Machine-learning estimates for real and hypothetical materials (not simulated directly).

| Crystal | Space group | System | Method | Remark | Result |
|---|---|---|---|---|---|
| Y6Zn5Si4 | Immm | - | ML-DFT-r2SCAN | - | bulk modulus B 82 GPa |
| Sr4Ti5Si4O22 | C2/m | neutral O vacancy, O-rich | ML-DFT-r2SCAN | - | E_f 4.73 eV |
| amorphous SiO2/HfO2 gate stack with 75% Be–25% Zn oxide dipole layer | - | - | ML-DFT-r2SCAN | a learned potential made the glass; this method failed a lab check; the HfO2 is largely crystalline | threshold-voltage change (ΔV_TH) 0.038 V |
| SrMnFeAs2 | I-4m2 | - | ML-DFT-r2SCAN | - | unscreened plasma frequency 0.67 eV |